compound  space group  case  method  remark  result
monoclinic C2F2O10Rb2  P2_1/c  -  ML-r²SCAN+rVV10  -  bulk elastic modulus 17.6 GPa
Li9Sr3B10O21(BO3)  R3  -  ML-r2SCAN meta-GGA  -  ΔEf -2.68 eV atom⁻¹
CdRe2O8  P-3m1  -  ML-r²SCAN, quasi-harmonic to first order  -  average linear CTE at room temperature (r2SCAN) 15.8 ×10⁻⁶ K⁻¹
a-SiO2/a-HfO2 (oxide layer: 50% Ge + 50% Tl)  -  -  ML-r2SCAN meta-GGA  a learned potential made the glass; this method failed a lab check; the HfO2 is largely crystalline  shift in threshold voltage -0.807 V
BaF2(111)/GaAs(111)B, coincidence cell 3  -  -  ML-r²SCAN+rVV10  this method failed a lab check  work of separation per unit area 0.51 J m-2
glassy Se-Ge-Al (29 at.% Ge and 10 at.% Al, balance Se)  -  -  ML-r²SCAN+D3  a learned potential made the glass  formation energy -0.34 eV atom⁻¹
orthorhombic MnAl6CoPd7Ru5  Cmc2_1  -  ML-r2SCAN meta-GGA  -  Drude plasma frequency 2.64 eV
ThSiC2  P21/c  -  ML-HSE06+D3  -  predicted E_gap 1.56 eV
monoclinic TlNbO4  C2/m  -  ML-r2SCAN meta-GGA  -  ΔEf -2.00 eV atom⁻¹
rhombohedral Cs4Rb4AuTl6In5  R-3  temperature: 300  ML-r²SCAN+rVV10  -  mean κ_lat at room temperature with no phonon–isotope scattering (r2SCAN phonon BTE) 0.240 W/(m K)
CaAlIO6  P312  Al on I's site  ML-HSE06 hybrid DFT  further charges may be stable  (-/0) acceptor level above the valence band 1.66 eV
monoclinic AlCo2Si8  C2/m  -  ML-r2SCAN meta-GGA  -  Drude plasma frequency 3.23 eV